Surrogate-model predictions

| compound | functional | remark | work of separation [J/m²] |
|---|---|---|---|
| rhombohedral Ba3Nb2O8 (01-12)/orthorhombic ZnSb (001) | ML-predicted r²SCAN+rVV10 | - | 0.6 |
| P4/nmm InBi(001) on Fm-3m Rb2PtCl6(110) | ML-predicted r²SCAN+rVV10 | this method failed a lab check: work of separation | 0.3 |
| body-centered cubic V (111)/pyrite-type PdAs2 (111) | ML-predicted r²SCAN+rVV10 | - | 5 |
| Pm-3m LaB6(111) on Pm-3m BaSnO3(100) | ML-predicted r²SCAN+rVV10 | this method failed a lab check: work of separation | 1.7 |
| P6222 NbGe2(10-11) on P6/mmm TiB2(10-11) | ML-predicted r²SCAN+rVV10 | - | 2.7 |
| trigonal Ag2F (01-11)/cubic BaZrO3 (110) | ML-predicted r²SCAN+rVV10 | this method failed a lab check: work of separation | 1.5 |
| Ce (111)/InTaO4 (010) (wolframite structure) | ML-predicted r²SCAN+rVV10 | this method failed a lab check: a work of adhesion's change between two substrates | 2.6 |
| orthorhombic Zr2Se (010)/hexagonal Sr (0001) | ML-predicted r²SCAN+rVV10 | - | 1.5 |
| cubic LaPb3 (110)/cubic Ag2O (110) | ML-predicted r²SCAN+rVV10 | this method failed a lab check: work of separation | 3.3 |
| pyrite-type PdAs2 (110)/rhombohedral KYS2 (10-14) | ML-predicted r²SCAN+rVV10 | this method failed a lab check: work of separation | 0.5 |
| trigonal TiSe2 (0001)/hexagonal Zr (0001) | ML-predicted r²SCAN+rVV10 | - | 2.5 |
| P42/mnm IrO2(110) on P-421m AgYTe2(001) | ML-predicted r²SCAN+rVV10 | this method failed a lab check: work of separation | 1.8 |
| rhombohedral KHoS2 (0001)/cotunnite-type BaH2 (001) | ML-predicted r²SCAN+rVV10 | - | 0.7 |
| Pt(111) on PbWO4(001) (scheelite structure) | ML-predicted r²SCAN+rVV10 | this method failed a lab check: a work of adhesion's change between two substrates | 0.8 |
| orthorhombic Pd2B (010)/rhombohedral CaCN2 (01-12) | ML-predicted r²SCAN+rVV10 | this method failed a lab check: work of separation | 0.9 |
| tetragonal Nb4O5 (100)/rhombohedral Bi (01-12) | ML-predicted r²SCAN+rVV10 | - | 1.9 |
| hexagonal YCu5 (0001)/trigonal Er2O2Se (0001) | ML-predicted r²SCAN+rVV10 | this method failed a lab check: work of separation | 1.6 |
| cubic Fe (110)/hexagonal Na3P (0001) | ML-predicted r²SCAN+rVV10 | this method failed a lab check: work of separation | 0.7 |
| P-4m2 InGaP2(100) [zincblende (110)] on P42/mnm SnO2(101) | ML-predicted r²SCAN+rVV10 | - | 1.2 |
| tetragonal Sn (101)/trigonal Ni2In3 (0001) | ML-predicted r²SCAN+rVV10 | - | 1.5 |
| La(001) on TaSi2(0001) (C40 structure) | ML-predicted r²SCAN+rVV10 | this method has passed no lab check, and failed one on pairs that react | 2.8 |
| tetragonal MnAl (201)/cubic Cu3TaSe4 (110) | ML-predicted r²SCAN+rVV10 | this method failed a lab check: work of separation | 1.5 |
| α-Ti3AlC2 (0001)/rhombohedral CsICl2 (01-12) | ML-predicted r²SCAN+rVV10 | this method failed a lab check: work of separation | 3.1 |
| Fm-3m Au(100) on P41212 TeO2(100) | ML-predicted r²SCAN+rVV10 | this method failed a lab check: work of separation | 0.5 |